Estimated by a model fitted to DFT

When a scandium–chlorine defect pair ($\mathrm{Sc_{Zn}}$–$\mathrm{Cl_{i}}$) in wurtzite zinc monoxide is calculated with estimated DFT-HSE06, the complex binding energy (energy cost of separating the pair) for ($\mathrm{Sc_{Zn}}$–$\mathrm{Cl_{i}}$) (q = +2) from $\mathrm{Sc_{Zn}}$ (q = +1) + $\mathrm{Cl_{i}}$ (q = +1) is -0.41 eV.

We ran ML-predicted DFT-r2SCAN on $\mathrm{Fe_{i}}$ migration in bulk 2H-tungsten(IV) selenide (q=+1) and found that its migration barrier is 0.97 eV.

We ran surrogate DFT-r2SCAN on the magnesium–vacancy pair moving on the silicon sublattice in 3C-carborundum (q=-4) and found that its migration barrier is 3.99 eV.

We ran ML-estimated DFT-HSE06 on interstitial vanadium diffusion in zincblende cadmium(II) telluride (q=+1) and found that its migration barrier is 0.78 eV.

When $\mathrm{Co_{i}}$ migration in zircon-type hafnium(IV) silicate (q=+3) is calculated with estimated DFT-r2SCAN, the migration barrier is 1.1 eV.

When a nitrogen–scandium defect pair ($\mathrm{N_{Si}}$–$\mathrm{Sc_{Si}}$) in elemental silicon-I is calculated with estimated DFT-HSE06, the complex binding energy (energy cost of separating the pair) for ($\mathrm{N_{Si}}$–$\mathrm{Sc_{Si}}$) (q = -1) from $\mathrm{N_{Si}}$ (q = 0) + $\mathrm{Sc_{Si}}$ (q = -1) is 1.45 eV.

When an iron–nickel defect pair ($\mathrm{Fe_{i}}$–$\mathrm{Ni_{i}}$) in germanium-I is calculated with surrogate DFT-HSE06, the complex binding energy (energy cost of separating the pair) for ($\mathrm{Fe_{i}}$–$\mathrm{Ni_{i}}$) (q = +1) from $\mathrm{Fe_{i}}$ (q = +1) + $\mathrm{Ni_{i}}$ (q = 0) is 0.21 eV.

When a nitrogen–manganese defect pair ($\mathrm{N_{O}}$–$\mathrm{Mn_{i}}$) in cubic scandium sesquioxide is calculated with ML-estimated DFT-HSE06 (remark: shallow levels aren't counted), the (+7/+6) defect level above the top of the valence band is 0.48 eV.

We ran ML-predicted DFT-r2SCAN on C migration by the interstitial mechanism in Si3N4 (space group P63/m) (β-phase, charge 0) and found that its migration barrier is 1.14 eV.

We ran surrogate DFT-HSE06 on a beryllium–lithium defect pair ($\mathrm{Be_{i}}$–$\mathrm{Li_{i}}$) in hexagonal gallium mononitride and found that its complex binding energy (energy cost of separating the pair) for neutral pair from neutral constituents is -0.13 eV.

We ran ML-DFT-HSE06 on the selenium–vacancy pair moving on the oxygen sublattice in zircon-type ZrSiO$_4$ (q=0) and found that its migration barrier is 4.29 eV.

When an arsenic–tungsten defect pair ($\mathrm{As_{Hf}}$–$\mathrm{W_{Hf}}$) in monoclinic HfZrO$_4$ (hafnium zirconate) (space group No. 7) (an ordered alloy) is calculated with ML-predicted DFT-HSE06, the complex binding energy (energy cost of separating the pair) for Fermi level at the host's own trapped hole's level is 0.31 eV.

We ran ML-DFT-HSE06 on a carbon–sulfur defect pair ($\mathrm{C_{O}}$–$\mathrm{S_{O}}$) in polar orthorhombic hafnium(IV) oxide (space group No. 29) (remark: shallow levels aren't counted) and found that its (0/-2) defect level above the top of the valence band is 3.74 eV.

We ran ML-estimated DFT-HSE06 on an arsenic–yttrium defect pair ($\mathrm{As_{C}}$–$\mathrm{Y_{C}}$) in diamond (carbon) and found that its complex binding energy (energy cost of separating the pair) for Fermi energy at the conduction band edge is 0.47 eV.

We ran surrogate DFT-HSE06 on Be on Si's site next to Cd on Si's site in α-quartz SiO2 (space group P3221) and found that its complex binding energy (energy cost of separating the pair) for ($\mathrm{Be_{Si}}$–$\mathrm{Cd_{Si}}$) (q = +1) from $\mathrm{Be_{Si}}$ (q = 0) + $\mathrm{Cd_{Si}}$ (q = +1) is 2.39 eV.

When an arsenic–calcium defect pair ($\mathrm{As_{Al}}$–$\mathrm{Ca_{Al}}$) in w-aluminium nitride is calculated with ML-DFT-HSE06 (remark: shallow levels aren't counted), the (+2/+1) defect level above the top of the valence band is 0.21 eV.

We ran ML-estimated DFT-HSE06 on a sodium–tellurium defect pair ($\mathrm{Na_{Sn}}$–$\mathrm{Te_{O}}$) in alpha-tin(II) oxide (remark: shallow levels aren't counted) and found that its (0/-1) defect level above the top of the valence band is 0.37 eV.

We ran estimated DFT-HSE06 on Na on In's site next to interstitial H in bixbyite In2O3 (space group Ia-3) and found that its complex binding energy (energy cost of separating the pair) for ($\mathrm{Na_{In}}$–$\mathrm{H_{i}}$) (q = +1) from $\mathrm{Na_{In}}$ (q = 0) + $\mathrm{H_{i}}$ (q = +1) is 0.81 eV.

We ran ML-estimated DFT-HSE06 on a germanium–vacancy defect pair ($\mathrm{Ge_{B}}$–$\mathrm{V_{B}}$) in c-boron monoarsenide and found that its complex binding energy (energy cost of separating the pair) for ($\mathrm{Ge_{B}}$–$\mathrm{V_{B}}$) (q = -1) from $\mathrm{Ge_{B}}$ (q = +1) + $\mathrm{V_{B}}$ (q = -2) is 1.27 eV.

We ran estimated DFT-HSE06 on a hafnium–nitrogen defect pair ($\mathrm{Hf_{Mg}}$–$\mathrm{N_{i}}$) in cubic MgO (magnesium monoxide) (space group No. 225) (remark: shallow levels aren't counted) and found that its (+1/0) defect level above the top of the valence band is 5.68 eV.

We ran ML-DFT-r2SCAN on $\mathrm{Ge_{i}}$ migration in zincblende boron nitride (q=0) and found that its migration barrier is 1.63 eV.

We ran ML-DFT-HSE06 on interstitial Mn next to interstitial O in monoclinic ZrO2 (space group P21/c) (remark: shallow levels aren't counted) and found that its (-2/-3) defect level above the top of the valence band is 4.89 eV.

When a carbon–calcium defect pair ($\mathrm{C_{O}}$–$\mathrm{Ca_{Be}}$) in wurtzite beryllium monoxide is calculated with ML-predicted DFT-HSE06, the complex binding energy (energy cost of separating the pair) for neutral pair from neutral constituents is 1.03 eV.

When a hafnium–lithium defect pair ($\mathrm{Hf_{Al}}$–$\mathrm{Li_{La}}$) in rhombohedral perovskite lanthanum aluminium oxide is calculated with surrogate DFT-HSE06, the complex binding energy (energy cost of separating the pair) for Fermi energy at the valence band edge is 0.24 eV.

When a strontium–manganese defect pair ($\mathrm{Sr_{Sn}}$–$\mathrm{Mn_{i}}$) in rutile tin(IV) oxide (space group No. 136) is calculated with ML-predicted DFT-HSE06, the complex binding energy (energy cost of separating the pair) for ($\mathrm{Sr_{Sn}}$–$\mathrm{Mn_{i}}$) (q = +2) from $\mathrm{Sr_{Sn}}$ (q = -1) + $\mathrm{Mn_{i}}$ (q = +3) is 3.18 eV.

We ran ML-DFT-HSE06 on a vacancy of As next to interstitial Li in zinc-blende GaAs (space group F-43m) and found that its complex binding energy (energy cost of separating the pair) for neutral pair from neutral constituents is 1.51 eV.

When $\mathrm{As_{i}}$ migration in tetragonal strontium titanium trioxide (q=+3) is calculated with estimated DFT-r2SCAN, the migration barrier is 1.09 eV.

We ran surrogate DFT-HSE06 on an arsenic–fluorine defect pair ($\mathrm{As_{Ge}}$–$\mathrm{F_{i}}$) in zincblende SiGe (an ordered alloy) and found that its complex binding energy (energy cost of separating the pair) for Fermi energy at the valence band edge is -0.24 eV.

When Sb migration by the interstitial mechanism in MoS2 (space group P63/mmc) (bulk 2H, charge +1) is calculated with estimated DFT-r2SCAN, the migration barrier is 0.91 eV.

We ran estimated DFT-HSE06 on a fluorine–lanthanum defect pair ($\mathrm{F_{O}}$–$\mathrm{La_{Ga}}$) in β-gallium sesquioxide and found that its complex binding energy (energy cost of separating the pair) for neutral pair from neutral constituents is 0.25 eV.

We ran ML-estimated DFT-r2SCAN on the vanadium–vacancy pair moving on the rhodium sublattice in fcc elemental rhodium and found that its migration barrier is 1.69 eV.

We ran ML-DFT-r2SCAN on $\mathrm{Br_{i}}$ migration in fluorite-type calcium difluoride (q=+1) and found that its migration barrier is 1 eV.